# ML estimates (not simulated directly)

Calculations on a Cl dopant on an O site in La6WO12 (space group R-3, no. 148) (optimal growth conditions for forming the defect) with ML-r2SCAN with HSE06 band edges (remark: further charges may be stable) yield a defect formation energy at mid-gap of 0.81 eV.